Machine-learning estimates, not calculations

[ML-estimated HSE06] beta-trisilicon tetranitride, Te-Zr pair (Te_N–Zr_Si): E_bind for Fermi energy at mid-gap (positive means attraction) = 0.39 eV
[ML-HSE06] cuprite red copper oxide, migration of the S interstitial, neutral charge state: migration barrier = 0.62 eV
[ML-predicted HSE06] monoclinic hafnium(IV) oxide, B-Mg pair (B_Hf–Mg_Hf) (remark: shallow levels aren't counted): charge-state transition level (-1/0) under the CBM = 4.58 eV
[surrogate HSE06] zinc-blende CdTe [F-43m], Ag on Cd's site next to O on Te's site: E_bind for (Ag_Cd–O_Te)^× formed from Ag_Cd^× + O_Te^× (positive means attraction) = 0.19 eV
[ML-HSE06] α-quartz silicon(IV) oxide, P-K pair (P_Si–K_i) (remark: shallow levels aren't counted): charge-state transition level (-2/0) under the CBM = 0.37 eV
[ML-estimated HSE06] cubic gallium monoarsenide, Li-Cu pair (Li_Ga–Cu_i): E_bind for (Li_Ga–Cu_i)^× formed from Li_Ga′ + Cu_i^• (positive means attraction) = 0.86 eV
[ML-predicted HSE06] monoclinic ordered Hf0.5Zr0.5O2 [Pc, #7], Cu-Mg pair (Cu_Hf–Mg_Zr), compositionally ordered alloy: E_bind for (Cu_Hf–Mg_Zr)′′ formed from Cu_Hf′ + Mg_Zr′ (positive means attraction) = 0.87 eV
[estimated HSE06] rutile germanium(IV) oxide, W-H pair (W_Ge–H_i): E_bind for neutral defects (positive means attraction) = 0.37 eV
[estimated HSE06] wurtzite zinc monoxide [P63mc, #186], Ti-Li pair (Ti_Zn–Li_i) (remark: shallow levels aren't counted): charge-state transition level (+2/+3) referenced to the VBM = 1.86 eV
[ML-predicted HSE06] Al2O3 [C2/m], Li migration by the vacancy mechanism, θ-phase, on Al's site, paired with a vacancy of Al, charge -5: migration barrier = 2.23 eV
[ML-predicted HSE06] monoclinic zirconium(IV) oxide, Si-W pair (Si_Zr–W_Zr) (remark: shallow levels aren't counted): charge-state transition level (+1/+2) referenced to the VBM = 3.24 eV
[ML-estimated HSE06] wurtzite GaN [P63mc], Mo on Ga's site next to interstitial N: E_bind for (Mo_Ga–N_i)′ formed from Mo_Ga^× + N_i′ (positive means attraction) = 1.51 eV